Formula & Method & Remark & φ$_{Bn}$ [eV] \\
\hline
film of cubic YPt$_{3}$ (110) on rhombohedral In$_{6}$WO$_{12}$ (11$\bar{2}$0) & ML-r2SCAN+rVV10 with HSE06 band edges & this method failed a lab check & 0.32 \\
film of hexagonal hafnium (10$\bar{1}$0) on rhombohedral cesium dichloroiodide (01$\bar{1}$2) & ML-r2SCAN+rVV10 with HSE06 band edges & this method failed a lab check & 1.73 \\
film of monoclinic CuAl (10$\bar{1}$) on hexagonal gallium nitride (10$\bar{1}$0) & ML-r2SCAN+rVV10 with HSE06 band edges & this method failed a lab check & 1.12 \\
film of fcc silver (111) on orthorhombic silver metagermanate (001) & ML-r2SCAN+rVV10 with HSE06 band edges & this method failed a lab check & 0.21 \\
film of monoclinic Hf$_{2}$Te (100) on tetragonal zinc phosphide (101) & ML-r2SCAN+rVV10 with HSE06 band edges & this method failed a lab check & 0.64 \\
film of A15 Nb$_{3}$Te (110) on tetragonal AlInP$_{2}$ (100) [zincblende (110)], coincidence cell 2 & ML-r2SCAN+rVV10 with HSE06 band edges & this method failed a lab check & 1.04 \\
film of FeB-type zirconium monogermanide (001) on orthorhombic strontium zinc oxide (100) & ML-r2SCAN+rVV10 with HSE06 band edges & this method failed a lab check & 1.12 \\
film of orthorhombic Pd$_{3}$S (110) on orthorhombic zinc orthostannate (001) [spinel (100)] & ML-r2SCAN+rVV10 with HSE06 band edges & this method failed a lab check & 0.63 \\
Pmmn Cu3Al(001) on C2/c Y2SiO5(10-1) & ML-r2SCAN+rVV10 with HSE06 band edges & this method failed a lab check & 2.19 \\
film of pyrite cobalt disulfide (100) on orthorhombic InGaN$_{2}$ (100) [wurtzite (11-20)] & ML-r2SCAN+rVV10 with HSE06 band edges & this method failed a lab check & 0.15 \\
Cmcm ZrSi2(010) on Pmc21 AlGaN2(100) [wurtzite (11-20)], fit 2 & ML-r2SCAN+rVV10 with HSE06 band edges & this method failed a lab check & 1.55 \\
P-3m1 PtTe2(0001) on Cc Cu2SnS3(010) & ML-r2SCAN+rVV10 with HSE06 band edges & this method failed a lab check & -0.01 \\